formula, symmetry, system, theory, remark, result
NbNi3/c-BN(110), -, -, ML-r2SCAN with HSE06 band edges, this method failed a lab check, n-type Schottky barrier 3.01 eV
"Pm-3m LaB6(111) on P42/mnm SnO2(100), fit 2", -, -, ML-r2SCAN+rVV10, this method failed a lab check, interfacial work of separation 1.87 J m⁻²
junction between KTa0.5Nb0.5O3 and Ba0.5Ca0.5GeO3 (substrate: YScO3(001)), -, -, an ML model of a dielectric-dependent hybrid + spin-orbit coupling, this method failed a lab check, VBO (KTa0.5Nb0.5O3 relative to Ba0.5Ca0.5GeO3) -0.22 eV
BiZn2O2(AsO4), Pnma, hydrogen at an interstitial site, ML-r2SCAN with HSE06 band edges, further charges may be stable, E(+/0) - E_VBM 3.42 eV
Ag4SbS5(110) slab, I4/m, -, ML-RPBE, -, ΔE_C (RPBE) 3.62 eV
Na2Sc2SnTeS8, P-3m1, aluminum-for-tellurium substitution, ML-r2SCAN+rVV10 with HSE06 band edges, further charges may be stable, E(0/−) - E_VBM 0.39 eV
junction between aluminum nitride and In0.125Al0.5Ga0.375N (substrate: In0.125Ga0.875N(0001)), -, -, ML-HSE06 + spin-orbit coupling, this method failed a lab check, CBO (In0.125Al0.5Ga0.375N relative to AlN) -1.12 eV
Al4As2Se3, P1, "neutral selenium-site vacancy, Se-rich conditions", ML-r2SCAN, -, energy of formation 3.18 eV
junction between Al0.25Ga0.75As0.625P0.375 and In0.625Al0.375P (substrate: GaAs(001)), -, -, ML-HSE06 + spin-orbit coupling, this method failed a lab check, VBO (Al0.25Ga0.75As0.625P0.375 relative to In0.625Al0.375P) 0.37 eV
amorphous Co30N52Nb18, -, -, ML-r2SCAN, a learned potential made the glass, formation energy per atom (E_form) -0.28 eV/atom
Cs3Ni2F7, Cmc2_1, -, ML-r2SCAN+U, -, estimated band gap E_g 4.91 eV
Zr4Zn2O, C2/m, -, ML-r2SCAN, -, ρ(300 K) 81 μΩ cm